amorphous Sn36W24Al24In16 oxide by ML-r2SCAN (remark: a learned potential made the glass) => static dielectric constant 12.6
amorphous Mg₀.₆₄Pb₀.₃₃Bi₀.₀₃O₁.₀₂ by ML-r2SCAN (remark: a learned potential made the glass) => static dielectric constant 14.9
amorphous In45B24La23Zr8 oxynitride with 47% N by ML-r2SCAN (remark: a learned potential made the glass) => static dielectric constant 20.6
amorphous Ge₀.₅₁Se₀.₂₉Si₀.₂ by ML-r2SCAN (remark: a learned potential made the glass) => static dielectric constant 16.8
amorphous silicon aluminum oxynitride (Si₀.₆₄Al₀.₃₆O₀.₇₁₁N₀.₇₄) by ML-r2SCAN (remark: a learned potential made the glass) => static dielectric constant 7.8
amorphous Si₀.₅₄Ti₀.₃₁C₀.₁₅ (ρ = 2.590 g/cm³) by ML-r2SCAN (remark: a learned potential made the glass) => static dielectric constant 19.5
amorphous As58Se25Te17 by ML-r2SCAN (remark: a learned potential made the glass) => static dielectric constant 15.9
amorphous Ga12Sb12In10Se66 by ML-r2SCAN (remark: a learned potential made the glass) => static dielectric constant 19.1
amorphous Zn₀.₆₈Ge₀.₁₈Ga₀.₁₄O₁.₂₅ by ML-r2SCAN (remark: a learned potential made the glass) => static dielectric constant 11.6
amorphous Nb₀.₇₈Y₀.₂₂Ox by ML-r2SCAN (remark: a learned potential made the glass) => static dielectric constant 22.1
amorphous Mg₀.₄₃Hf₀.₃₅Ti₀.₂₂O₁.₅₇ by ML-r2SCAN (remark: a learned potential made the glass) => static dielectric constant 17.8
amorphous Si68N32 at 2.428 g/cm³ by ML-r2SCAN (remark: a learned potential made the glass) => static dielectric constant 13.2
amorphous Ge17Sn11Se72 by ML-r2SCAN (remark: a learned potential made the glass) => static dielectric constant 9.8
amorphous Hf89V11 oxide by ML-r2SCAN (remark: a learned potential made the glass) => static dielectric constant 19.1
amorphous Se₀.₄₃As₀.₂Ge₀.₁₉Te₀.₁₈ by ML-r2SCAN (remark: a learned potential made the glass) => static dielectric constant 12.2
amorphous Si₀.₅₆Y₀.₃₂P₀.₁₂O₁.₉ by ML-r2SCAN (remark: a learned potential made the glass) => static dielectric constant 7.6
amorphous Si₀.₉₁Li₀.₀₉Ox by ML-r2SCAN (remark: a learned potential made the glass) => static dielectric constant 4.21
amorphous La₀.₈₇Zr₀.₁₃Ox by ML-r2SCAN (remark: a learned potential made the glass) => static dielectric constant 26.7
amorphous SiNH (atomic ratio Si:N:H = 63:12:25, ρ = 2.211 g/cm³) by ML-r2SCAN (remark: a learned potential made the glass) => static dielectric constant 12.6
amorphous In₀.₄₃Ga₀.₃₂Sn₀.₁₃Zn₀.₁₂O₁.₅ by ML-r2SCAN (remark: a learned potential made the glass) => static dielectric constant 14.4
amorphous Zr₀.₇₁Hf₀.₁₂Ba₀.₁₂Sc₀.₀₅O₁.₈₆ by ML-r2SCAN (remark: a learned potential made the glass) => static dielectric constant 21.2
amorphous Si₀.₅₃Na₀.₂₈P₀.₁₄Al₀.₀₅O₁.₆₂ by ML-r2SCAN (remark: a learned potential made the glass) => static dielectric constant 5.13
amorphous In₀.₇₃Al₀.₁₆Ga₀.₁₁Ox by ML-r2SCAN (remark: a learned potential made the glass) => static dielectric constant 14.6
amorphous Si₀.₇₁Zr₀.₂₉Ox by ML-r2SCAN (remark: a learned potential made the glass) => static dielectric constant 6.64
amorphous Zr₀.₅₁Nb₀.₂₉La₀.₂O₂.₀₄ by ML-r2SCAN (remark: a learned potential made the glass) => static dielectric constant 23.9
amorphous In45Si42Ge13 oxide by ML-r2SCAN (remark: a learned potential made the glass) => static dielectric constant 9.1
amorphous P₀.₄₉Si₀.₂₉Al₀.₂₂O₂.₁₄ by ML-r2SCAN (remark: a learned potential made the glass) => static dielectric constant 4.33
amorphous Al₀.₇B₀.₁₁P₀.₁₁Ti₀.₀₈O₁.₆₅ by ML-r2SCAN (remark: a learned potential made the glass) => static dielectric constant 7.9
amorphous Si₀.₄₄S₀.₃₉Ag₀.₁₇ by ML-r2SCAN (remark: a learned potential made the glass) => static dielectric constant 13.1
amorphous Se₀.₃₉S₀.₃₁As₀.₂₁Te₀.₀₉ by ML-r2SCAN (remark: a learned potential made the glass) => static dielectric constant 10.4
amorphous Ge₀.₅₅Sn₀.₂W₀.₁₇Zn₀.₀₈O₂.₀₉ by ML-r2SCAN (remark: a learned potential made the glass) => static dielectric constant 8.6
amorphous Zn₀.₄₂Ge₀.₃₃Sn₀.₁₅Te₀.₁O₁.₅₈ by ML-r2SCAN (remark: a learned potential made the glass) => static dielectric constant 11.9